{"formula": "Pd5GeSb", "sg": "#123", "xc": "ML-r2SCAN", "ε″ (interband, 1.25 eV)": 36.2}
{"formula": "Ba2Au6ZnIn", "sg": "#12", "xc": "ML-r2SCAN", "ε″ (interband, 1.25 eV)": 26.4}
{"formula": "CaPdGa", "sg": "Imma", "xc": "ML-r2SCAN", "ε″ (interband, 1.25 eV)": 24.5}
{"formula": "Y5BiSb4", "sg": "#166", "xc": "ML-r2SCAN+rVV10", "ε″ (interband, 1.25 eV)": 13.1}
{"formula": "Zn8Cr3Fe9Ir12", "sg": "#25", "xc": "ML-r2SCAN", "ε″ (interband, 1.25 eV)": 36.5}
{"formula": "W2Ag9Ga3", "sg": "#164", "xc": "ML-r2SCAN", "ε″ (interband, 1.25 eV)": 28.7}
{"formula": "ScIn2Zn", "sg": "#123", "xc": "ML-r2SCAN", "ε″ (interband, 1.25 eV)": 31.0}
{"formula": "Y6Pd2Ag", "sg": "#71", "xc": "ML-r2SCAN", "ε″ (interband, 1.25 eV)": 29.4}
{"formula": "Sr3Al2Ga4Ag15", "sg": "#164", "xc": "ML-r2SCAN", "ε″ (interband, 1.25 eV)": 30.6}
{"formula": "Ag2MgInS4", "sg": "#82", "xc": "ML-r2SCAN", "ε″ (interband, 1.25 eV)": 1.49}
{"formula": "ScTi2Fe3", "sg": "#123", "xc": "ML-r2SCAN", "ε″ (interband, 1.25 eV)": 20.7}
{"formula": "MgAgGa", "sg": "#139", "xc": "ML-r2SCAN", "ε″ (interband, 1.25 eV)": 31.5}